# Neural-network predictions for known or invented materials

Q: What does ML-r2SCAN+rVV10 give for C14H24Cl2P4O10 (space group #26)?
A: The hole effective mass mp* is 7.3 m_e.

Task: estimate the ML-DFT-r2SCAN result for scheelite-type WEuO4 (at 300 K).
Answer: lattice thermal conductivity κl in the absence of isotopic disorder 2.92 W/(m·K)

Task: estimate the ML-DFT-r2SCAN result for Pb2In3Lu9O22(100) surface (space group #2).
Answer: IP 5.62 eV

Task: estimate the ML-DFT-HSE06 result for AgThLi2CsSe4 (space group #2).
Answer: estimated band-gap energy 2.65 eV

Q: What does ML-DFT-r2SCAN give for Hf4NiB2Mo4N4 (space group #63)?
A: The bulk modulus is 284 GPa.

Q: What does ML-DFT-r2SCAN give for Ir2Th2O7 (space group #227)?
A: The estimated band-gap energy is 1.18 eV.

Q: What does ML-r2SCAN+U give for Hg14Ni11Ba12O40 (space group #12)?
A: The bulk modulus is 74 GPa.

Q: What does ML-r2SCAN+rVV10 with HSE06 band edges give for chromium at the yttrium position in CdY2S4 (space group #227) (remark: further charges may be stable)?
A: The ε(0/+1) − Ev is 0.56 eV.

Task: estimate the ML-DFT-r2SCAN result for Au8Ag3 (space group #71).
Answer: plasma energy ħω_p 7.71 eV

Task: estimate the ML-r2SCAN, without spin-orbit coupling, averaged at 300 K, over all directions result for LaNdS3 (space group #74).
Answer: mean hole effective mass mh* 0.74 m_e

Task: estimate the ML-r2SCAN+rVV10 result for amorphous Zr55Ta35Fe10 oxide (remark: a learned potential made the glass).
Answer: dens. 6.48 g/cc

Task: estimate the ML-DFT-r2SCAN result for the (111) surface of NaPd4Si2 (space group P42/mnm).
Answer: workfunction 3.87 eV

Q: What does ML-DFT-r2SCAN give for SiPbS4 (space group #36)?
A: The bulk modulus is 19.6 GPa.

Task: estimate the ML-DFT-PBEsol result for Ta6O(012) surface (space group #70).
Answer: workfunction 4.27 eV

Q: What does ML-r2SCAN+rVV10 give for AcSr2KS4 (space group #74) (remark: without LO-TO splitting)?
A: The top zone-centre optical mode is 251 cm-1.

Task: estimate the ML-r2SCAN with HSE06 band edges result for magnesium at the scandium position in GaScSr2S5 (space group #36) (remark: further charges may be stable).
Answer: ε(0/+1) − Ev 0.46 eV